Machine-learning estimates, not calculations

β-Ga2O3, carbon in place of one gallium atom paired with tantalum substituting for gallium / ML-predicted HSE06 (remark: shallow levels aren't counted) / +3/+2 level below the conduction band minimum 0.98 eV
2H-MoS2, one F atom in place of a host S atom and an extra Ni atom between lattice sites side by side / ML-HSE06 (remark: shallow levels aren't counted) / E_C − ε(0/-1) 0.18 eV
zinc-blende ZnSe, 1NN complex of C occupying one Se site with Sn at a site normally held by Zn / estimated HSE06 (remark: shallow levels aren't counted) / distance of the +1/0 level below the conduction band 2.17 eV
A-La2O3, Ca replacing a La atom paired with Ti on the La site / ML-estimated HSE06 (remark: shallow levels aren't counted) / distance of the +1/0 level below the conduction band 4.64 eV
zinc-blende InP, complex of the Be-on-In substitution and Re occupying one In site at nearest-neighbour separation / estimated HSE06 (remark: shallow levels aren't counted) / charge transition level (+1/0) below the conduction band minimum 0.48 eV
β-Si3N4 in P63/m, 1NN complex of a single Zr atom replacing Si with one B atom in place of a host Si atom / ML-HSE06 (remark: shallow levels aren't counted) / energy of the -1/-2 transition below the conduction band bottom 0.84 eV
monoclinic HfO2 in P21/c, substitutional Zr on the Hf site paired with the Nb-on-Hf substitution at nearest-neighbour distance / ML-estimated HSE06 (remark: shallow levels aren't counted) / distance of the +1/0 level below the conduction band 1.94 eV
bixbyite In2O3, substitutional Ge on the In site with an extra Ni atom between lattice sites as its nearest neighbour / ML-estimated HSE06 (remark: shallow levels aren't counted) / ε(+3/+2) measured down from the conduction band edge 0.87 eV
InGaZnO4 in P2/m, Ag on Ga's site next to Li on In's site, an ordered alloy / ML-estimated HSE06 (remark: shallow levels aren't counted) / -1/-2 thermodynamic level below the CBM 1.67 eV
HfZrO4 in Pc, N_O-Hf_i pair, an ordered alloy / estimated HSE06 (remark: shallow levels aren't counted) / transition level below conduction band (+1/-1) 0.86 eV
wurtzite GaN, Sr on Ga's site next to a vacancy of Ga / ML-predicted HSE06 (remark: shallow levels aren't counted) / energy of the -3/-4 transition below the conduction band bottom 0.34 eV
zinc-blende AlAs in F-43m, interstitial Mn adjacent to a single In atom replacing Al / ML-predicted HSE06 (remark: shallow levels aren't counted) / charge transition level (+2/+1) below the conduction band minimum 1.61 eV
wurtzite AlN in P63mc, B on Al's site next to interstitial vanadium (V, which isn't a vacancy) / ML-HSE06 hybrid DFT (remark: shallow levels aren't counted) / trap depth Ec − Et (+1/0) 1.28 eV
α-Al2O3, one As atom in place of a host O atom directly beside Cl substituting for O / ML-HSE06 (remark: shallow levels aren't counted) / CBM-referenced depth of ε(+3/+2) 6.67 eV
low quartz (SiO2), complex of the P-on-Si substitution and a single Li atom replacing Si at nearest-neighbour separation / surrogate HSE06 (remark: shallow levels aren't counted) / ε(+1/0) measured down from the conduction band edge 6.38 eV
rock-salt MgO, In on Mg's site next to interstitial C / ML-estimated HSE06 (remark: shallow levels aren't counted) / energy of the +5/+3 transition below the conduction band bottom 5.61 eV